These calculated values have been blurred a little, so none is exact

Formula & Symmetry & System & Theory & Remark & Result \\
\hline
hafnon (HfSiO$_{4}$) & - & nearest-neighbor V$_\text{O}$–P$_\text{Si}$ pair & approximate HSE & - & transition level above valence band (+1/-1) 6.08 eV \\
4H-SiC & - & nearest-neighbor Si$_\text{C}$–Cl$_\text{C}$ pair & approximate HSE & - & binding energy (positive if they attract) (Cl_C(+2) + Si_C(0) → Cl_C–Si_C(+2)) 0.24 eV \\
AlN & - & nearest-neighbor V$_\text{Al}$–S$_\text{N}$ pair & approximate HSE & S_N–v_Al can rearrange into a lower defect & transition level above valence band (-1/-2) 2.2 eV \\
BN & F$\bar{4}$3m & nearest-neighbor O$_\text{N}$–C$_\text{B}$ pair & approximate HSE & - & transition level below conduction band (+2/+1) 3.73 eV \\
α-quartz SiO$_{2}$ & P3$_{2}$21 & nearest-neighbor N$_\text{O}$–Ga$_\text{Si}$ pair & approximate HSE & the host may rearrange around Ga_Si–N_O(+3); Ga_Si–N_O(+3) may not be converged & transition level above valence band (+3/+1) 1.26 eV \\
θ-Al$_{2}$O$_{3}$ & C2/m & Zn$_\text{i}$ migration, q = 0 & approximate r²SCAN & - & migration barrier (along [0 1 0]) 0.41 eV \\
Si & - & nearest-neighbor Sn$_\text{Si}$–N$_\text{Si}$ pair & approximate HSE & - & binding energy (positive if they attract) (Fermi level at the valence band's top) 0.66 eV \\
GaN & - & nearest-neighbor N$_\text{i}$–O$_\text{N}$ pair & approximate HSE & O_N–N_i(-2) has rearranged away from the named sites & binding energy (positive if they attract) (O_N(+1) + N_i(-1) + 2 e⁻ → O_N–N_i(-2)) 1.99 eV \\
monoclinic HfO2 & P21/c & Y on Hf's site next to interstitial Li & approximate HSE & the host may rearrange around Y_Hf(+1) & binding energy (positive if they attract) (Fermi level at the host's own trapped hole's level) -0.05 eV \\
GaAs & - & nearest-neighbor Li$_\text{i}$–V$_\text{Ga}$ pair & approximate HSE & the atom fills the vacancy; v_Ga can rearrange into a lower defect & binding energy (positive if they attract) (between neutral defects) 2.15 eV \\
β-Ga$_{2}$O$_{3}$ & - & nearest-neighbor N$_\text{O}$–Al$_\text{Ga}$ pair & approximate HSE & Al_Ga–N_O(+4) has rearranged away from the named sites; Al_Ga–N_O(+3) has rearranged away from the named sites; the host may rearrange around Al_Ga–N_O(+4) & transition level above valence band (+4/+3) 1.05 eV \\
C & Fd$\bar{3}$m & nearest-neighbor C$_\text{i}$–S$_\text{C}$ pair & approximate HSE & - & binding energy (positive if they attract) (S_C(+2) + C_i(0) → S_C–C_i(+2)) 1.03 eV \\
ZnSe & - & nearest-neighbor V$_\text{Zn}$–V$_\text{Zn}$ pair & approximate HSE & v_Zn–v_Zn can rearrange into a lower defect & binding energy (positive if they attract) (Fermi level at the conduction band's bottom) -1.6 eV \\
monoclinic ZrO$_{2}$ & - & nearest-neighbor V$_\text{O}$–Ti$_\text{Zr}$ pair & approximate HSE & the host may rearrange around Ti_Zr(+2) & binding energy (positive if they attract) (Fermi level at the host's own trapped hole's level) 0.3 eV \\
rhombohedral LaAlO3 & R-3c & Si on Al's site next to Si on Al's site & approximate HSE & - & binding energy (positive if they attract) (between neutral defects) -0.14 eV \\
zinc-blende SiGe & - & nearest-neighbor P$_\text{Si}$–P$_\text{Ge}$ pair, alloy in an ordered configuration & approximate HSE & P_Ge–P_Si(+2) can rearrange into a lower defect; P_Ge–P_Si can rearrange into a lower defect & transition level above valence band (+2/+1) -0.01 eV \\